Estimated by a model fitted to DFT

We ran estimated HSE06 on the Cr interstitial and the Ni-on-Ga substitution side by side in wurtzite GaN (remark: shallow levels aren't counted) and found that its (+1/0) level measured from the valence band maximum is 2.17 eV. We ran ML-estimated HSE06 on an O interstitial beside Sc on the Si site in 4H-SiC (space group P63mc) (remark: shallow levels aren't counted) and found that its transition level above valence band (-1/-3) is 2.93 eV. When a nearest-neighbor pair of a vacant O site and P on the Hf site in polar orthorhombic HfO2 (space group Pca21) is calculated with ML-HSE06 (remark: shallow levels aren't counted), the ε(-1/-3) referenced to the valence band edge is 4.99 eV. We ran estimated HSE06 on the first-neighbour pair formed by an extra Li atom between lattice sites and S occupying one O site in α-Al2O3 (remark: shallow levels aren't counted) and found that its location of ε(+1/-1) above the valence band edge is 7.47 eV.